ML-DFT-r2SCAN gives K$_5$Cd$_2$Tl$_{11}$ in No. 38 a shear modulus of 8 GPa.
ML-r2SCAN+rVV10 predicts that Na$_3$Bi$_4$SbSe$_9$ in No. 11 has an E$_f$ of -0.7 eV atom⁻¹.
ML-DFT-HSE06 predicts that YAsO$_4$ in No. 88 (remark: without LO-TO splitting) has a highest-frequency Γ mode without LO–TO splitting of 841 cm-1.
ML-r2SCAN+rVV10 gives the interface between Pd (001) and TiSi$_2$ (001) (C54 type) (remark: this method failed a lab check) an interfacial work of separation of 4.8 J m⁻².
an ML model of a learned potential predicts that Si$_{0.8}$Al$_{0.17}$Mg$_{0.03}$O$_{1.885}$ glass has a mass density of 2.3 g/cc.
ML-DFT-r2SCAN predicts that MgTi$_4$Co$_5$ in No. 123 has a shear modulus of 86 GPa.
ML-r2SCAN+D3 gives Ga$_{0.07}$Sb$_{0.12}$Te$_{0.58}$Se$_{0.23}$ glass (remark: a learned potential made the glass) a ΔE$_{form}$ of -0.1 eV atom⁻¹.
ML-DFT-r2SCAN gives selenium in nickel at 500 K a segregation free energy at grain boundaries (ΔF$_{seg}$) of -0.9 eV.
ML-r2SCAN with hybrid band edges predicts that Zr$_{0.8}$Sc$_{0.2}$O$_{1.9}$ in contact with SiGe (remark: a learned potential made the glass; this method failed a lab check) has a CBO (Zr$_{0.8}$Sc$_{0.2}$O$_{1.9}$ minus SiGe) of 1.6 eV.
ML-DFT-r2SCAN gives VGa$_{42}$Sn$_3$Au$_2$ in No. 123 an E$_f$ of 0.1 eV atom⁻¹.
ML-DFT-r2SCAN gives Nb$_4$Cu$_2$C in No. 227 a plasma frequency of 2.1 eV.
ML-r2SCAN+U predicts that LuMoO$_4$ in No. 2 has a shear modulus of 69 GPa.
ML-r2SCAN+rVV10 gives a film of monoclinic ScAl$_3$N$_4$ (010) [wurtzite (11-20)] on fluorite CaF$_2$ (110) (remark: this method failed a lab check) an interfacial work of separation of 1.2 J m⁻².
ML-r2SCAN+rVV10 with HSE06 band edges predicts that monolayer SnS2 on MoSi2(110) (remark: this method failed a lab check) has a Schottky barrier height for electrons of 0.3 eV.
ML-DFT-r2SCAN gives Sr$_2$PdGe$_3$ in No. 69 a plasma frequency of 3.0 eV.
ML-r2SCAN+D3 predicts that amorphous Ge11As4Te61Se24 (remark: a learned potential made the glass) has a ΔE$_{form}$ of 0.0 eV atom⁻¹.
ML-DFT-HSE06 gives Sr$_4$H$_6$O in No. 186 an estimated band gap of 4.5 eV.
ML-DFT-r2SCAN predicts that Be$_2$(SeO$_4$)I$_2$ in No. 15 has an electron effective mass of 1.1 mₑ.
ML-DFT-r2SCAN predicts that a neutral Ti vacancy in ScAuTi in Pnma (Ti-rich) has an E$_{form}$ of 2.0 eV.
ML-r2SCAN+rVV10 with HSE06 band edges gives F-43m GaAs(111)A on I41/a AgTcO4(001) a valence band offset E$_v$(GaAs) − E$_v$(AgTcO$_4$) of 2.3 eV.
ML-DFT-r2SCAN gives Y$_4$ZnInGa$_2$ in No. 166 an E$_f$ of -0.6 eV atom⁻¹.
ML-DFT-r2SCAN predicts that CaNi$_2$SiAs in No. 107 has a shear modulus of 57 GPa.
ML-r2SCAN+rVV10 gives SiScO$_x$N$_y$ glass (Si:Sc = 56:44, O:N = 50:50) (remark: a learned potential made the glass) a Young's modulus E of 146 GPa.
ML-DFT-r2SCAN predicts that Hf$_4$Cr$_4$Si$_7$ in No. 139 has an estimated band gap of 0.0 eV.
ML-r2SCAN+rVV10 predicts that Ru(0001) on WSi2(110) (molybdenum disilicide structure) (remark: this method failed a lab check) has an interfacial work of separation of 5.2 J m⁻².
ML-r2SCAN+rVV10 predicts that the (11-20) surface of BeNbTl5Cl11 in P3m1 has an ionization potential of 5.2 eV.
ML-DFT-r2SCAN gives LiMg$_2$RuH$_7$ in No. 194 an estimated band gap of 3.6 eV.
ML-DFT-r2SCAN predicts that the neutral Vac$_{S}$ defect in Cd$_2$GeS$_4$ in No. 82 (S-rich) has an E$_{form}$ of 2.1 eV.
ML-r2SCAN+rVV10 with HSE06 band edges gives monolayer α-In2Se3 (tetrahedral In down) on NiSi2(110) (remark: this method failed a lab check) a Schottky barrier height for electrons of 0.6 eV.
ML-r2SCAN+U predicts that Co$_4$Mn$_2$V$_3$Sb$_3$O$_{16}$ in No. 8 has a K$_0$ of 96 GPa.
an ML model of a dielectric-dependent hybrid+SOC predicts that the β-Al$_{0.25}$In$_{0.25}$Ga$_{1.5}$O$_3$/β-Al$_{0.5}$In$_{0.5}$GaO$_3$ heterojunction, ($\bar{2}$01) orientation, at the in-plane lattice constant of β-Ga$_2$O$_3$ (remark: this method failed a lab check) has a conduction band offset E$_c$(β-Al$_{0.5}$In$_{0.5}$GaO$_3$) − E$_c$(β-Al$_{0.25}$In$_{0.25}$Ga$_{1.5}$O$_3$) of 0.0 eV.
ML-HSE06+SOC predicts that the In$_{0.0625}$Al$_{0.9375}$As/GaSb heterojunction, (001) orientation, at the in-plane lattice constant of InP (remark: this method failed a lab check) has a conduction band offset E$_c$(GaSb) − E$_c$(In$_{0.0625}$Al$_{0.9375}$As) of 0.3 eV.